Surrogate-model predictions

ML-estimated r2SCAN run on bixbyite In2O3, C_i [-2] finished: migration barrier = 1.96 eV
ML-estimated r2SCAN run on YF3 (Pnma), As interstitial, q = +3, orthorhombic finished: migration enthalpy = 1.73 eV
ML-r2SCAN run on NiSi (Pnma), Se migration by the vacancy mechanism, orthorhombic, on Ni's site, paired with a vacancy of Ni finished: migration barrier = 2.31 eV
surrogate r2SCAN run on YOF, Sb interstitial carrying total charge +1, rhombohedral finished: migration enthalpy = 1.52 eV
ML-estimated HSE06 run on ZrO2 (P42/nmc), He_i(0), tetragonal finished: migration barrier = 1.25 eV
ML-r2SCAN run on TaN (P-6m2), S(Ta) diffusing via V(Ta), WC-type finished: energy barrier for diffusion (excluding formation) = 3.76 eV
surrogate r2SCAN run on SiC (F-43m), Ca migration by the interstitial mechanism, 3C, charge +2 finished: diffusion barrier = 2.26 eV
estimated r2SCAN run on LaAlO3, mobile interstitial Mn in charge state +2, rhombohedral finished: energy barrier for diffusion (excluding formation) = 1.67 eV
estimated r2SCAN run on Si (Fd-3m), Zr migration by the vacancy mechanism, diamond-cubic, on Si's site, paired with a vacancy of Si, charge +1 finished: diffusion barrier = 2.31 eV
ML-predicted HSE06 run on ZrSiO4, S in interstitial configuration in the -2 charge state, zircon-type finished: long-range migration barrier = 0.36 eV
ML-HSE06 run on Sc2O3 (Ia-3), -5 state of Cu_Sc + V_Sc complex, bixbyite finished: diffusion barrier = 2.21 eV
ML-predicted r2SCAN run on SnO (P4/nmm), mobile interstitial Hf in charge state +3, tetragonal finished: migration enthalpy = 1.28 eV
ML-estimated r2SCAN run on LiTaO3 (R3c), migration of interstitial Sn, rhombohedral, charge 0 finished: migration barrier = 1.01 eV
ML-estimated r2SCAN run on GeO2 (P42/mnm), interstitial Br carrying total charge -1, rutile finished: migration barrier = 0.54 eV
ML-HSE06 run on ZnTe (F-43m), He interstitial in charge state 0, zinc-blende finished: migration energy = 0.67 eV
ML-predicted HSE06 run on zinc-blende GaSb, Ca_Ga with a neighbouring V_Ga with charge -4 finished: hopping barrier for long-range diffusion = 2.18 eV
ML-predicted HSE06 run on zinc-blende ZnSe, Co in interstitial configuration [0] finished: hopping barrier for long-range diffusion = 0.3 eV
ML-estimated r2SCAN run on HfZrO4, interstitial Fe atom in the 0 charge state, ordered ferroelectric finished: diffusion barrier = 1.49 eV
ML-estimated r2SCAN run on ZnS (F-43m), N_S–V_S pair in the +1 charge state, zinc-blende finished: long-range migration barrier = 2.02 eV
ML-estimated HSE06 run on HfO2, Se_O bound to a nearest-neighbour O vacancy [0], monoclinic finished: energy barrier for diffusion (excluding formation) = 3.27 eV
estimated r2SCAN run on zinc-blende AlAs, Ar in interstitial configuration in charge state 0 finished: hopping barrier for long-range diffusion = 1.08 eV
ML-estimated HSE06 run on GaP (F-43m), Be migration by the vacancy mechanism, zinc-blende, on Ga's site, paired with a vacancy of Ga, charge -4 finished: long-range migration barrier = 2.11 eV
ML-predicted HSE06 run on SnO2 (P42/mnm), interstitial Br diffusion, rutile, charge +1 finished: energy barrier for diffusion (excluding formation) = 0.56 eV
ML-r2SCAN run on fluorite CaF2, Y(Ca) diffusing via V(Ca) with charge -1 finished: migration barrier = 2.77 eV
estimated HSE06 run on InGaAs2 (P-4m2), Ni migration by the interstitial mechanism, ordered zinc-blende, charge +2 finished: rate-limiting migration barrier = 0.65 eV
ML-estimated r2SCAN run on diamond, vacancy-assisted O on C sites (with V_C) in charge state 0 finished: energy barrier for diffusion (excluding formation) = 6.55 eV
ML-predicted r2SCAN run on GaN (P63mc), -4 state of Re on Ga moving with a neighbouring V_Ga, wurtzite finished: migration barrier = 2.35 eV
estimated r²SCAN run on MoS2 (P63/mmc), vanadium migration by the interstitial mechanism, bulk 2H, charge +1 finished: migration barrier = 1.2 eV
ML-estimated HSE06 run on GaAs (F-43m), -1 state of Nb_Ga bound to a nearest-neighbour Ga vacancy, zinc-blende finished: activation energy for migration = 2.13 eV
surrogate HSE06 run on SrTiO3 (I4/mcm), interstitial Ga atom [+1], tetragonal finished: migration barrier = 0.98 eV
ML-estimated r2SCAN run on Al2O3 (C2/m), Pd migration by the interstitial mechanism, θ-phase, charge +1 finished: long-range migration barrier = 0.33 eV
ML-HSE06 run on MgO, Pt_int^+2, rock-salt finished: hopping barrier for long-range diffusion = 1.29 eV